Values estimated by a neural network for real and hypothetical materials (not first-principles results).

orthorhombic CaRuZn [Imma]; ML-r2SCAN; formation energy: -0.15 eV per atom
orthorhombic Ca<sub>2</sub>ScPt<sub>4</sub>Ga<sub>3</sub> [Pmc2<sub>1</sub>]; ML-r2SCAN; plasma frequency: 3.37 eV
AlSnAsO4 [Pmc21]; ML-GW (G0W0@r2SCAN); estimated band gap: 4.00 eV
cubic Bi<sub>2</sub>MoN<sub>4</sub> [Fd-3m]; ML-r2SCAN (remark: without LO-TO splitting); highest zone-center phonon: 828 cm⁻¹
Fm-3m MgSe(100) covered by Fm-3m MgO(100); ML-r2SCAN+rVV10 (remark: this method failed a lab check); work of separation: 0.44 J/m²
Bi<sub>2</sub>Te<sub>2</sub>S bilayer; ML-r2SCAN+rVV10 (remark: this method failed a lab check); work of separation: 0.289 J/m²
SmY2O3BrI2 [P-3m1], temperature: 300; ML-r2SCAN+D4; mean lattice thermal conductivity with one isotope of each element at 300 K by the Boltzmann equation in r2SCAN: 7.4 W/(m K)
monoclinic Cu<sub>2</sub>MgSnTe<sub>2</sub>Se<sub>2</sub> [C2], V<sub>Te</sub> center, in the growth environment that most promotes this defect; ML-r2SCAN+rVV10 with HSE06 band edges (remark: further charges may be stable); formation energy with Fermi level in mid gap: 1.47 eV